# Properties predicted by machine learning for possibly hypothetical materials (not first-principles results)

According to ML-r²SCAN+rVV10, Zn (0001) on a MoO<sub>2</sub> (−101) substrate (remark: this method failed a lab check) has an ideal work of separation of 0.62 J/m2.
According to ML-r²SCAN+rVV10, La(111) on NiGe(111) (MnP structure) (remark: this method failed a lab check) has an ideal work of separation of 2.97 J/m2.
At the ML-r²SCAN+rVV10 level, Bi (0001) on a N-terminated Ta<sub>2</sub>N (11−21) substrate (remark: this method failed a lab check) shows an ideal work of separation of 0.67 J/m2.
According to ML-r²SCAN+rVV10, CoAl(110) on Al-ended Ti2AlN(0001) (211 MAX structure) (remark: this method failed a lab check) has an ideal work of separation of 3.60 J/m2.
According to ML-r²SCAN+rVV10, CuZn(110) on W5Si3(101) (W5Si3 structure) (remark: this method failed a lab check) has an ideal work of separation of 3.24 J/m2.
At the ML-r²SCAN+rVV10 level, Co (0001) on an IrO<sub>2</sub> (110) substrate (remark: this method failed a lab check) shows an ideal work of separation of 2.90 J/m2.
At the ML-r²SCAN+rVV10 level, NiAl (110) on a BaWO<sub>4</sub> (101) substrate (remark: this method failed a lab check) shows an ideal work of separation of 0.56 J/m2.
According to ML-r²SCAN+rVV10, Al(001) on TiN(110) (rock salt structure) (remark: this method failed a lab check) has an ideal work of separation of 2.63 J/m2.
At the ML-r²SCAN+rVV10 level, RuAl (110) on a Ca-terminated CaTiO<sub>3</sub> (010) substrate (remark: this method failed a lab check) shows an ideal work of separation of 1.13 J/m2.
According to ML-r²SCAN+rVV10, RuAl (110) on a ZnGa<sub>2</sub>O<sub>4</sub> (001) substrate (remark: this method failed a lab check) has an ideal work of separation of 1.44 J/m2.
According to ML-r²SCAN+rVV10, Au (001) on a Ti-terminated Ti<sub>2</sub>GaC (0001) substrate (remark: this method failed a lab check) has an ideal work of separation of 4.45 J/m2.
At the ML-r²SCAN+rVV10 level, Ta (110) on a LiCl (110) substrate (remark: this method failed a lab check) shows an ideal work of separation of 0.73 J/m2.